Estimates, from a fitted model

# ML-estimated formation enthalpy per atom [eV atom⁻¹]; ML-estimated incompressibility [GPa]; ML-estimated room-temperature thermal conductivity [W/(m K)]; ML-estimated volume per atom [Å³]
Pb$_{4}$Gd$_{5}$: -0.67, 53, 1.46, 30
SnRbAsF$_{8}$: -2.50, 15.3, 0.98, 16.6
AlK$_{3}$H$_{6}$: -0.32, 22.1, 2.48, 15.4
AuCsCl$_{4}$: -1.09, 12.1, 0.69, 31
SnWS4: -0.54, 38.3, 2.86, 21
TaSm$_{3}$LiF$_{15}$: -3.97, 55, 1.42, 13.3
Au$_{3}$Si: -0.03, 135, 29.5, 16.4
Pr$_{3}$Al$_{2}$H$_{9}$PbO$_{13}$: -2.21, 80, 1.33, 10.0
Al$_{4}$Ge: -0.04, 78, 62, 17.5
MgH$_{2}$OBr$_{2}$ (Pnma): -1.49, 20.4, 1.41, 17.6
Ge$_{2}$Se: -0.19, 36.7, 4.52, 23
N$_{3}$Si: -0.24, 85, 33.9, 11.8
EuMg: -0.15, 21.3, 19.0, 34
CrAl: -0.16, 124, 20.9, 13.5
MgTeO$_{4}$: -1.88, 154, 18.1, 11.0
Sc$_{2}$SrO$_{4}$: -3.73, 151, 4.48, 12.6
Cd$_{2}$Ta$_{2}$Rb$_{4}$PCl$_{14}$: -1.69, 17.9, 0.450, 29
CuCa: -0.10, 35.3, 89, 25
Na8Zn6W3Se4N10: -0.57, 53, 2.18, 16.8
Y$_{6}$Si$_{7}$Ag$_{8}$O$_{27}$: -2.68, 115, 2.05, 13.1
Mn$_{3}$Se$_{0.02}$O$_{1.93}$: -1.46, 114, 6.3, 11.8
Sn2Hg3S2Br8Cl2: -0.72, 14.4, 0.374, 31
Pd$_{6}$C$_{6}$: 0.23, 170, 26.4, 11.5
YAlS3: -1.87, 59, 1.64, 22